crystal & space group & functional & result \\
\hline
Sr3CaEr8S16 & P2/c & ML-DFT-r2SCAN & vibrational free energy at 200 K 11.2 meV per atom \\
BaSrMg14Bi9As4 & No. 221 & ML-r²SCAN+rVV10 & imaginary part of the dielectric constant due to interband transitions at 1.5 eV 3.01 \\
Sc2TiO5 & No. 12 & ML-r²SCAN+U & bulk/shear modulus ratio 2.55 \\
La(111) on BaF2(110) (fluorite structure) & - & ML-r²SCAN+rVV10 & interfacial distance 2.72 angstrom \\
Be2Ge & No. 131 & ML-r²SCAN shifted to the HSE06 gap & direct optical absorption onset E_onset at 1 μm⁻¹ 1.72 eV \\
Cu2MnSnS4 & No. 2 & ML-DFT-r2SCAN & mean-field estimate of the ordering temperature 51 K \\
Fe2Mn7Al2B8 & Imm2 & ML-DFT-r2SCAN & max. atomic moment 2.56 μB \\
tetragonal Ca2ZnN2(001)/hexagonal BaAgSb(10-10) stack & - & ML-r²SCAN+rVV10 with HSE06 band edges & conduction band discontinuity ΔEc (positive if higher in Ca2ZnN2) 0.58 eV \\